At the ML-r²SCAN+U level, MoGdSbO6 in #149 shows a CBM effective mass of 3.1 mₑ.
According to ML-r²SCAN+rVV10, Mg3Li6Ba3Te2S7 in #2 has a CBM effective mass of 0.66 mₑ.
At the ML-r²SCAN+rVV10 level, PaCs2I4Cl2 in #12 shows a CBM effective mass of 12.0 mₑ.
According to ML-r2SCAN, MoSr3O6 in #12 has a CBM effective mass of 1.11 mₑ.
According to ML-r²SCAN+rVV10, Tl9In3Tc4Br28 in P21/c has a CBM effective mass of 5.3 mₑ.
According to ML-r²SCAN+rVV10, FrLiCu2Cl4 in I222 has a CBM effective mass of 0.61 mₑ.
At the ML-r²SCAN+U level, TiNi4SiO8 in #31 shows a CBM effective mass of 8.0 mₑ.
At the ML-r²SCAN+rVV10 level, Fr5Br4I in #71 shows a CBM effective mass of 0.34 mₑ.
At the ML-r2SCAN level, CuSrIO6 in #149 shows a CBM effective mass of 11.8 mₑ.
According to ML-r2SCAN, Ag2KRb3H6 in #156 has a CBM effective mass of 0.72 mₑ.
According to ML-r²SCAN+rVV10, SnCl3F in #51 has a CBM effective mass of 0.60 mₑ.
At the ML-r2SCAN level, SrBaC8O18 in #123 shows a CBM effective mass of 2.18 mₑ.
According to ML-r2SCAN, Li5SbS4Cl2 in #38 has a CBM effective mass of 1.25 mₑ.
According to ML-r2SCAN, CeCaO3 in #63 has a CBM effective mass of 29 mₑ.
According to ML-r²SCAN+U, RuLuSr2O6 in #71 has a CBM effective mass of 0.97 mₑ.
At the ML-r2SCAN level, Be2TaN3 in Cc shows a CBM effective mass of 0.62 mₑ.